ML-r²SCAN with HSE06 band edges predicts that a Li-for-Zn substitution in Au2 F8 Zn1 (P2₁/c, #14) (remark: further charges may be stable) has a transition level above valence band (0/-1) of 1.4 eV.